Neural-network predictions for known or invented materials (not first-principles results).

Calculations on the niobium carbide (100)/WSi2N4 monolayer junction with ML-r²SCAN+rVV10 with HSE06 band edges (remark: this method failed a lab check) yield an n-type barrier height of 0.48 eV.

With ML-r²SCAN+D3, we obtain for germanium-silicon-tellurium-selenium glass (8 at.% Ge, 19 at.% Si, 44 at.% Te and 29 at.% Se) (remark: a learned potential made the glass) an energy of formation of -0.11 eV per atom.